Values estimated by a neural network for possibly hypothetical materials (not first-principles results)

Q: What does ML-r2SCAN with HSE06 band edges give for a F_O center in magnesium selenite (Pnma) (at the allowed chemical potentials that minimize its formation energy) (remark: further charges may be stable)?
A: The formation energy at the VBM for charge state +1 is -0.7 eV.

Q: What does ML-r2SCAN+U give for Y2CoBO6 (P21/c) (at 300 K)?
A: The volumetric specific heat at constant volume is 2.9 MJ/(m³ K).

Q: What does ML-DFT (r2SCAN) give for Mg3O(OH)4 (P-3m1)?
A: The m_h* (ab plane) is 2.4 m₀.

Q: What does ML-r2SCAN+U give for VCu2Ru4O11 (P-1)?
A: The energy advantage of parallel spin alignment over the best alternative arrangement is -11 meV per magnetic atom.